Compound	Space group	Case	Method	Formation energy [eV]
CH$_{7}$PtN$_{9}$	No. 15	neutral H vacancy, hydrogen chemical potential at its upper limit	ML-r2SCAN+rVV10	1.8
GaLaO$_{3}$	No. 167	neutral La vacancy, lanthanum chemical potential at its upper limit	ML-DFT-r2SCAN	13.5
Yb2Si5N8	Pmn21	neutral N vacancy, N-rich	ML-DFT-r2SCAN	4.0
Sr2PdSe	R-3m	neutral Sr vacancy, Sr-rich	ML-DFT-r2SCAN	3.9
Cu2ZnGeS4	Pmn21	neutral Cu vacancy, Cu-rich	ML-DFT-r2SCAN	0.5
GaPd$_{4}$Ni$_{2}$Si$_{5}$	No. 26	neutral Ni vacancy, nickel chemical potential at its upper limit	ML-DFT-r2SCAN	1.9
La2PdAgAs2O2	P-4m2	neutral As vacancy, As-rich	ML-DFT-r2SCAN	1.0
KZn4Sb3O12	R3	neutral O vacancy, O-rich	ML-DFT-r2SCAN	3.4